Read every value below as a machine-learned estimate of what the stated method would give, not as a calculation or measurement. Some random noise has been added.

Based on ML-HSE06, the pair dissociation energy (energy needed to split the neutral pair into isolated neutral defects) for one W atom in place of a host Ga atom and one F atom in place of a host P atom side by side in GaP (F-43m) is estimated at 0.7 eV.
Estimated binding energy for silicon with Cr on a host lattice site sitting right next to an extra Co atom between lattice sites (remark: all defects neutral) (ML-HSE06): 1.42 eV.
This section concerns the Sn(100)/polar orthorhombic hafnia-type ZrO2(210) junction incorporating S impurities at 9.5e14 cm⁻² (remark: this method failed a lab check: a work of adhesion's change between two substrates), whose relaxed separation energy per unit area in ML-r2SCAN+rVV10 is about 0.8 J/m2.
Based on ML-HSE06, the pair stabilization energy (energy saved by combining two neutral defects into a neutral complex) for Ta at a site normally held by Si in the first coordination shell of Pt at a site normally held by Si in Si is estimated at about 2.22 eV.
In ML-HSE06, the pair binding energy (neutral charge states, negative if unbound) associated with the La_Si substitutional defect in the first coordination shell of a single Pd atom replacing Ge in SiGe, ordered as zinc blende (the real alloy is random) is 2.2 eV.
For reference, the ML-HSE06 defect-pair binding energy for the Ga-on-Si substitution and a single Na atom replacing Ge in adjacent positions in the SiGe, ordered as zinc blende (the real alloy is random) lattice (remark: all defects neutral) is about 1.1 eV.
At the ML-HSE06 level, the interstitial binding energy (relative to the existing neutral cluster and a distant neutral interstitial, positive if bound) for interstitial Zr bound to the S4V cluster in germanium is about 2.7 eV.
Entry for the Mo(110)/orthorhombic perovskite-type LaScO3(001) junction incorporating 2.1 atoms/nm² of Ti (remark: this method failed a lab check: a work of adhesion's change between two substrates): ML-r2SCAN+rVV10 relaxed work of separation (cost per unit area of detaching the film, with the impurity on the more favourable face) = 1.6 J/m2.
The table lists the ML-r2SCAN interface segregation energy (referenced to the dopant inside the semiconductor, negative if the best interface site attracts it) for the S-on-Si substitution at the plane of contact between YGe (CrB type) and SiGe(001) (remark: an idealized interface) as -2.80 eV.
The ML-HSE06 prediction for the binding energy (cost of moving the two defects far apart, all species neutral) of a defect pair in TiO2 (I41/amd) with one Se atom in place of a host O atom next to Ti at an interstitial site is about 0.10 eV.
System: a complex of Cu substituting for Al and Te occupying one O site at nearest-neighbour separation in α-Al2O3; functional: ML-HSE06; pair binding energy (energy of the isolated neutral defects minus that of the neutral pair): 2.8 eV.
The ML-HSE06 number for the defect binding energy (pair and separate parts all uncharged, positive means bound) of a pair of adjacent defects in silicon comprising Mn at a site normally held by Si and the vanadium interstitial is about 2.74 eV.
The ML-HSE06 number for the neutral-pair binding energy (positive when the pair is more stable than its separate neutral parts) of the 1NN complex of the N interstitial with the H interstitial in fluorite CaF2 is 6.2 eV.
In the ML-r2SCAN description of a film of V(110) on Hf-ended SrHfO3(101) (orthorhombic perovskite structure) with 11.3 atoms of Al per square nanometre at the interface (remark: not checked against measurements), the interfacial work of separation (both surfaces relaxed, impurity retained by the one that binds it more strongly) is 1.1 J/m².
If ML-HSE06 is used for an interstitial vanadium atom and Ru at an interstitial site in adjacent positions in the silicon lattice, the resulting association energy (energy released on pairing, with all species neutral) is 1.03 eV.
Entry for an interstitial B atom at an interface site in the Ca/Si(111) stack (remark: an idealized interface): ML-r2SCAN segregation energy (energy change on moving the dopant from inside the semiconductor to its most stable interface site) = -4.0 eV.
Entry for TiO2(100) (rutile structure) coated with Ir(001), with an amount of Cl equivalent to 0.82 ML at the boundary (remark: not checked against measurements): ML-r2SCAN interfacial work of separation (both surfaces relaxed, impurity retained by the one that binds it more strongly) = 0.04 J/m2.
